Machine-learning estimates, not calculations

| Crystal | Space group | Case | Functional | Result |
|---|---|---|---|---|
| alpha-quartz silicon dioxide | P3221 | substitutional nitrogen on the oxygen site paired with substitutional zinc on the silicon site | ML-DFT-HSE06 | pair binding energy for neutral pair from neutral constituents (isolated defects minus complex) 2.73 eV |
| wurtzite zinc(II) oxide | - | substitutional molybdenum on the zinc site paired with fluorine at an interstitial site | ML-predicted DFT-HSE06 | pair binding energy for (Mo_Zn–F_i)^+1 from Mo_Zn^+2 + F_i^-1 (isolated defects minus complex) 1.22 eV |
| A-type lanthana | - | chlorine at an interstitial site paired with vanadium at an interstitial site | estimated DFT-HSE06 | pair binding energy for (Cl_i–vanadium_i)^+5 from Cl_i^+1 + vanadium_i^+4 (isolated defects minus complex) -0.17 eV |
| c-silicon | - | bismuth on a lattice site paired with manganese at an interstitial site | estimated DFT-HSE06 | pair binding energy for neutral pair from neutral constituents (isolated defects minus complex) 0.44 eV |
| disilicon dinitride oxide | Cmc21 | substitutional sulfur on the oxygen site paired with substitutional tellurium on the oxygen site | ML-estimated DFT-HSE06 | pair binding energy for Fermi level in the middle of the gap (isolated defects minus complex) 0.25 eV |
| β-gallium(III) oxide | - | vacant oxygen site paired with chromium at an interstitial site | ML-DFT-HSE06 | pair binding energy for (Va_O–Cr_i)^0 from Va_O^0 + Cr_i^0 (isolated defects minus complex) 0.75 eV |
| C | Fd-3m | B on C's site next to interstitial H | ML-predicted DFT-HSE06 | pair binding energy for (B_C–H_i)^0 from B_C^-1 + H_i^+1 (isolated defects minus complex) 2.07 eV |
| cubic calcium fluoride | - | chlorine at an interstitial site paired with manganese at an interstitial site | ML-predicted DFT-HSE06 | pair binding energy for neutral pair from neutral constituents (isolated defects minus complex) 2.9 eV |
| IGZO | P2/m | substitutional calcium on the gallium site paired with substitutional germanium on the gallium site, an ordered alloy | ML-estimated DFT-HSE06 | pair binding energy for (Ca_Ga–Ge_Ga)^+1 from Ca_Ga^0 + Ge_Ga^+1 (isolated defects minus complex) 0.18 eV |
| monoclinic hafnia | - | substitutional niobium on the hafnium site paired with substitutional tungsten on the hafnium site | surrogate DFT-HSE06 | pair binding energy for (Nb_Hf–W_Hf)^+1 from Nb_Hf^+1 + W_Hf^0 (isolated defects minus complex) 0.05 eV |
| alpha-gallium(III) nitride | - | substitutional carbon on the gallium site paired with fluorine at an interstitial site | estimated DFT-HSE06 | pair binding energy for (C_Ga–F_i)^+2 from C_Ga^+1 + F_i^+1 (isolated defects minus complex) 1.43 eV |
| rock-salt magnesia | - | substitutional gallium on the oxygen site paired with nitrogen at an interstitial site | surrogate DFT-HSE06 | pair binding energy for (Ga_O–N_i)^-1 from Ga_O^0 + N_i^-1 (isolated defects minus complex) 1.05 eV |